# Properties predicted by machine learning for real and hypothetical materials

We ran an ML model of a learned potential on amorphous Ga$_{0.03}$Si$_{0.15}$Te$_{0.67}$Se$_{0.15}$ and found that its mass density ρ$_m$ is 4.8 g/cm3.
When amorphous Mg$_{0.48}$Al$_{0.36}$Si$_{0.16}$O$_{1.34}$ is calculated with an ML model of a learned potential, the mass density ρ$_m$ is 2.8 g/cm3.
We ran an ML model of a learned potential on amorphous Sb12Si8Se80 and found that its mass density ρ$_m$ is 4.2 g/cm3.
We ran an ML model of a learned potential on amorphous Ga$_{0.41}$As$_{0.27}$Sb$_{0.14}$Te$_{0.18}$ and found that its mass density ρ$_m$ is 5.2 g/cm3.
When amorphous Si$_{0.56}$La$_{0.22}$Mg$_{0.22}$O$_{1.67}$ is calculated with an ML model of a learned potential, the mass density ρ$_m$ is 3.5 g/cm3.
We ran an ML model of a learned potential on amorphous Al$_{0.57}$Sr$_{0.29}$Si$_{0.14}$O$_{1.425}$ and found that its mass density ρ$_m$ is 3.3 g/cm3.
When amorphous Si15Ga9Se58Te18 is calculated with an ML model of a learned potential, the mass density ρ$_m$ is 4.1 g/cm3.
When amorphous SiAlTaO$_x$N$_y$ (Si:Al:Ta = 54:33:13, O:N = 66:34) is calculated with an ML model of a learned potential, the mass density ρ$_m$ is 3.6 g/cm3.
When amorphous Si$_{0.52}$La$_{0.28}$Mg$_{0.2}$O$_{1.66}$ is calculated with an ML model of a learned potential, the mass density ρ$_m$ is 3.8 g/cm3.
When amorphous SiMgO$_x$N$_y$ (Si:Mg = 81:19, O:N = 90:10) is calculated with an ML model of a learned potential, the mass density ρ$_m$ is 2.4 g/cm3.
When amorphous Sr42As34Ta24 oxide is calculated with an ML model of a learned potential, the mass density ρ$_m$ is 5.1 g/cm3.
We ran an ML model of a learned potential on amorphous Ga$_{0.22}$Ge$_{0.15}$Si$_{0.07}$S$_{0.56}$ and found that its mass density ρ$_m$ is 3.1 g/cm3.